Estimated by a model fitted to DFT

| Formula | Method | Remark | Ideal work of separation (W_sep) [J m-2] |
|---|---|---|---|
| titanium aluminum carbide 312 (0001) (P6₃/mmc) grown on Nb₃Au(100) (Pm3̄n) | surrogate r2SCAN+rVV10 | - | 4.33 |
| scandium monosilicide (001) (Cmcm) grown on yttrium oxyfluoride (0001) (R3̄m) | surrogate r2SCAN+rVV10 | this method failed a lab check: work of separation | 0.68 |
| Cmcm Y3Ge4(001) on Pmmn Ag3Sn(100) | surrogate r2SCAN+rVV10 | - | 1.52 |
| ditantalum silicide (112) (I4/mcm) grown on LiGa(111) (Fd3̄m) | surrogate r2SCAN+rVV10 | - | 2.2 |
| rubidium hexachloroplatinate (111) (Fm3̄m) grown on cadmium bromide (0001) (P6₃mc) [4H polytype] | surrogate r2SCAN+rVV10 | - | 0.22 |
| YbHg(100) (Pm3̄m) grown on tantalum(100) (Im3̄m) | surrogate r2SCAN+rVV10 | - | 2.72 |
| Pt₃Te₄(0001) (R3̄m) grown on Sb₂TeSe₂(0001) (R3m) | surrogate r2SCAN+rVV10 | this method failed a lab check: work of separation | 0.44 |
| Zr₃Te(101) (I4̄) grown on aluminum carbide (0001) (R3̄m) | surrogate r2SCAN+rVV10 | this method failed a lab check: work of separation | 1.51 |
| I-42d AgGaSe2(101) on P42/mnm FeGa3(101) | surrogate r2SCAN+rVV10 | - | 1.45 |
| titanium disilicide (010) (Cmcm) grown on manganese(II) fluoride (100) (P4₂/mnm) | surrogate r2SCAN+rVV10 | this method failed a lab check: work of separation | 1.46 |
| dinickel silicide (001) (Pnma) grown on lanthanum oxytelluride (103) (I4/mmm) | surrogate r2SCAN+rVV10 | this method failed a lab check: work of separation | 1.39 |
| vanadium nitride (100) (Fm3̄m) grown on manganese(II) oxide (100) (Fm3̄m) | surrogate r2SCAN+rVV10 | this method failed a lab check: work of separation | 1.37 |